# Properties predicted by machine learning for materials that may not exist (not simulated directly)

Compound; Symmetry; Case; Functional; Remark; Result
orthorhombic HfTi6Bi; Amm2; -; ML-r2SCAN meta-GGA; -; bulk modulus 102 GPa
triclinic Ca2Mn(SO4)2·2H2O; P-1; -; ML-r2SCAN+U+rVV10; -; shear modulus G 31.4 GPa
tetragonal Cd2SnP2Se; I-4m2; -; ML-r2SCAN meta-GGA; -; hole effective mass mp* 0.46 m_e
Ba2VFO3; Cmcm; -; ML-r2SCAN meta-GGA; -; bulk modulus 99 GPa
orthorhombic ZnSnN2; Pna21; Ga substituting for Sn (Ga_Sn); an ML model of the study of a defect (r2SCAN, against HSE06's band edges); further charges may be stable; defect formation energy at mid-gap under the most favorable growth conditions 1.30 eV
film of body-centered cubic Ta(110) on hexagonal AlN(0001)A, fit 2; -; -; ML-r2SCAN+rVV10 with HSE06 band edges; this method failed a lab check; Schottky barrier height for electrons 2.63 eV
orthorhombic Bi2Te3; Fddd; -; ML-r2SCAN+rVV10; -; shear modulus G 16.1 GPa
monoclinic Rh2Si3Bi (011); P21/m; -; ML-r2SCAN meta-GGA; -; ΔE_CO* (r2SCAN) -1.04 eV
orthorhombic Li18NiTi6Ge2O36; Fmmm; -; ML-r2SCAN meta-GGA; -; ε_inf 4.53
amorphous Hf60Al29Ta11 oxide; -; -; ML-r2SCAN with HSE06's shift; "a learned potential made the glass; this method failed a lab check"; predicted Tauc optical gap 5.14 eV
tetragonal GeSi2O6; P43212; O self-interstitial (O_i); ML-r2SCAN with HSE06 band edges; further charges may be stable; E(1+/0) - E_VBM 1.23 eV
La10Al3Ge3; P-62m; -; ML-r2SCAN meta-GGA; -; plasma frequency 1.48 eV
monolayer GeSe on a PdBi2 electrode; -; -; ML-r2SCAN+rVV10; -; unrelaxed work of separation W_sep 0.45 J/m^2
Hf0.64Ta0.18Si0.18OxNy glass (N/(N+O) = 0.5); -; -; ML-r2SCAN with HSE06's shift; "a learned potential made the glass; this method failed a lab check"; predicted Tauc optical gap 3.33 eV
triclinic ScZn2CrNi2; P1; -; ML-r2SCAN meta-GGA; -; enthalpy of formation -0.25 eV/atom
Pd2Ge on c-BN(110); -; -; ML-r2SCAN with HSE06 band edges; this method failed a lab check; Schottky barrier height for electrons 2.61 eV
Si0.58La0.42O1.79 glass; -; -; an ML model of a learned potential; -; ρ_mass 4.16 g cm⁻³
Ge(110) with an AuCu overlayer; -; -; ML-r2SCAN meta-GGA; -; areal energy density of the interface 0.72 J/m^2
tetragonal HNdS2; I41/amd; -; ML-r2SCAN meta-GGA; 4f levels left out; predicted energy band gap 2.25 eV
rhombohedral Ba6Sr3Pb3Cu6Pr6Sb2S32; R3; -; ML-HSE06 hybrid DFT; 4f levels left out; predicted energy band gap 2.07 eV
SiC(110) [F-43m]/rhombohedral CaCO3(10-14) heterointerface; -; -; ML-r2SCAN+rVV10 with HSE06 band edges; -; ΔEv (SiC relative to CaCO3) 2.57 eV
ErLiSe2; P212121; -; ML-r2SCAN meta-GGA; -; shear modulus G 29.4 GPa
tetragonal Zr2CO2; P-4; -; ML-r2SCAN+rVV10; -; predicted energy band gap 0.62 eV
N-terminated diamond(001) with a MoNi4 overlayer; -; -; ML-r2SCAN with HSE06 band edges; this method failed a lab check; Schottky barrier height for electrons 3.30 eV
cubic GdBi4Al (331); F-43m; -; ML-r2SCAN meta-GGA; -; surface formation energy 0.36 J/m^2
tetragonal BaY4Pt4 (100); I4/m; -; ML-r2SCAN meta-GGA; -; work function φ 2.83 eV
Pt; -; dilute Se solute; ML-r2SCAN meta-GGA; -; enthalpy of solution from the pure element 1.38 eV
trigonal Ge2Sb2Te5(0001) deposited on body-centered tetragonal Pa(110); -; -; ML-r2SCAN+rVV10; this method failed a lab check; ideal work of separation 1.69 J/m^2
Ti4SiGeC2; Ama2; -; ML-PBEsol+SOC; -; electrical resistivity at 300 K 24.9 μΩ cm
LaIn0.25Sc0.75O3/SrTi0.25Zr0.75O3 heterojunction on SrSnO3(001); -; -; an ML model of a dielectric-dependent hybrid+SOC; this method failed a lab check; ΔEv (LaSc0.75In0.25O3 relative to SrZr0.75Ti0.25O3) 0.29 eV
W; Pm-3n; dilute Hf solute; ML-r2SCAN meta-GGA; -; enthalpy of solution from the pure element 0.24 eV
film of cubic TaIr3(110) on rhombohedral RbErO2(10-14); -; -; ML-r2SCAN+rVV10 with HSE06 band edges; "this method failed a lab check; 4f levels left out"; Schottky barrier height for electrons 1.38 eV